# Machine-learning estimates

formula	symmetry	method	plasma frequency [eV]
CuTmGe	P63/mmc, hexagonal	ML-r²SCAN	2.80
AlPdBa	P-3, trigonal	ML-r²SCAN	3.08
TiNbRhMg	P4mm	ML-r²SCAN	3.74
LaPu2InTe2Au	Cmcm, orthorhombic	ML-r²SCAN	1.52
InCu2IrSc4	R-3m, rhombohedral	ML-r²SCAN	3.59
Pt4Ga6MnTi6	Amm2, orthorhombic	ML-r²SCAN	2.00
Ru3BaS3	P63/m, hexagonal	ML-r2SCAN+rVV10	2.41
Pt2Mg5	C2/c, monoclinic	ML-r²SCAN	4.85
AuZn9Ta2	P4/mmm, tetragonal	ML-r²SCAN	4.32
MgBi	C2/m	ML-r2SCAN+rVV10	6.18
W3Nb4	R-3m, rhombohedral	ML-r²SCAN	7.18
TaTi2ScN4	P3m1, trigonal	ML-r²SCAN	4.49